# Properties predicted by machine learning for real and hypothetical materials

| Compound | Theory | Remark | Ideal work of separation [J/m²] |
|---|---|---|---|
| P6_3mc BeO(11-20)/I-42m Zr3GeO8(001) | ML-r²SCAN+rVV10 | this method failed a lab check | 1.9 |
| P6_3mc AlN(11-20)/R-3c TeO3(11-20), fit 2 | ML-r²SCAN+rVV10 | this method failed a lab check | 2.9 |
| Fm-3m NdSe(100)/F-43m InAs(110) | ML-r²SCAN+rVV10 | this method failed a lab check | 1.1 |
| Fd-3m SrPd2(110)/I-42d AgAlS2(110) | ML-r²SCAN+rVV10 | this method failed a lab check | 1.7 |
| Cmcm ZrSi2(010)/R-3c LaAlO3(11-20) | ML-r²SCAN+rVV10 | this method failed a lab check | 1.9 |
| Pm-3m LiTl(111)/Pm-3m YPt3(111) | ML-r²SCAN+rVV10 | this method failed a lab check | 2.3 |
| Pm-3m HoHg(110)/R-3m Ba3As2O8(0001) | ML-r²SCAN+rVV10 | this method failed a lab check | 0.9 |
| Fm-3m BaO(100)/P2_13 ZrOS(100) | ML-r²SCAN+rVV10 | this method failed a lab check | 2.0 |
| P2_1/c HfO2(10-1)/P6_3/mmc Nb2GaC(0001) | ML-r²SCAN+rVV10 | this method failed a lab check | 2.5 |
| P-3m1 SrMg2N2(0001)/Pmmn Cu3Al(100), fit 2 | ML-r²SCAN+rVV10 | this method failed a lab check | 1.6 |
| R32 Ni3Se2(10-11)/Fm-3m VN(100) | ML-r²SCAN+rVV10 | this method failed a lab check | 1.1 |
| P4_2/mnm RuO2(100)/Fm-3m GeTe(110) | ML-r²SCAN+rVV10 | this method failed a lab check | 1.2 |
| P4/nmm NdSF(001)/Fm-3m LiBr(100) | ML-r²SCAN+rVV10 | this method failed a lab check | 0.6 |
| Fm-3m SrF2(110)/Fddd TiGe2(001), fit 3 | ML-r²SCAN+rVV10 | this method failed a lab check | 0.7 |
| F-43m CuI(100) on C2/c Y2SiO5(20-1) | ML-r²SCAN+rVV10 | this method failed a lab check | 0.7 |
| P6_3/mmc Nb2AlC(0001)/Fd-3m Bi2Ru2O7(111) | ML-r²SCAN+rVV10 | this method failed a lab check | 4.6 |
| P3_121 Te(10-10)/F-43m NbFeSb(110), fit 2 | ML-r²SCAN+rVV10 | this method failed a lab check | 1.8 |
| P63/mmc CaIn2P2(10-10) on P63mc Ru7B3(0001) | ML-r²SCAN+rVV10 | this method failed a lab check | 2.5 |
| Fm-3m TiN(100)/Fm-3m NaCl(110), fit 3 | ML-r²SCAN+rVV10 | this method failed a lab check | 0.4 |
| F-43m ZnSe(110)/Pm-3m LaCd(111) | ML-r²SCAN+rVV10 | this method failed a lab check | 1.7 |
| P6_3/mmc V2AlC(0001)/Fd-3m C(110) | ML-r²SCAN+rVV10 | this method failed a lab check | 6.2 |
| Fd-3m ZrMo2(111)/P6_3/mmc Sc2O2S(0001) | ML-r²SCAN+rVV10 | this method failed a lab check | 1.9 |
| Pnma GeSe(100)/P4/nmm LaCuOS(001) | ML-r²SCAN+rVV10 | this method failed a lab check | 0.8 |
| P6_3/mmc Tc(10-10)/R-3m RbLaSe2(10-14) | ML-r²SCAN+rVV10 | this method failed a lab check | 1.4 |